Surrogate-model predictions

At the ML-predicted r2SCAN+rVV10 level, Fm-3m CaF2 (110) on a Fm-3m PbSe (110) substrate shows a work of separation per unit area of 0.4 J/m^2. According to ML-predicted r2SCAN+rVV10, Pnnm RuSb2 (010) on a Fm-3m GeTe (110) substrate has a work of separation per unit area of 0.89 J/m^2. At the ML-predicted r2SCAN+rVV10 level, Pnma PtSi (011) on an I4/mcm Mo5Si3 (101) substrate shows a work of separation per unit area of 3.46 J/m^2. At the ML-predicted r2SCAN+rVV10 level, P-6m2 ZrTe (10-10) on a Pmmn Ag3Sn (001) substrate shows a work of separation per unit area of 0.65 J/m^2. At the ML-predicted r2SCAN+rVV10 level, Pm-3m LuMg (111) on a R32 Ni3S2 (21-31) substrate shows a work of separation per unit area of 3.41 J/m^2. According to ML-predicted r2SCAN+rVV10, I4/mcm Cr5B3(001) on Pnma La2TiO5(100) (remark: this method failed a lab check: work of separation) has a work of separation per unit area of 2.32 J/m^2. At the ML-predicted r2SCAN+rVV10 level, P4/nmm HfSiS (001) on a P63/mmc Zr (10-10) substrate shows a work of separation per unit area of 2.28 J/m^2. According to ML-predicted r2SCAN+rVV10, Fm-3m Au (111) on a P-3m1 Ho2O2Se (01-11) substrate (remark: this method failed a lab check: work of separation) has a work of separation per unit area of 0.91 J/m^2. According to ML-predicted r2SCAN+rVV10, Fm-3m TiC (100) on a Fm-3m GeTe (111) substrate (remark: this method failed a lab check: work of separation) has a work of separation per unit area of 0.85 J/m^2. According to ML-predicted r2SCAN+rVV10, Fm-3m SrS (100) on a Fm-3m BaF2 (110) substrate has a work of separation per unit area of 0.78 J/m^2. At the ML-predicted r2SCAN+rVV10 level, Pm-3m MgAu (110) on a Fm-3m LiCl (100) substrate (remark: this method failed a lab check: work of separation) shows a work of separation per unit area of 0.34 J/m^2. According to ML-predicted r2SCAN+rVV10, P63mc MoN (10-11) on a Cmcm Ta3N5 (001) substrate (remark: this method failed a lab check: work of separation) has a work of separation per unit area of 3.62 J/m^2.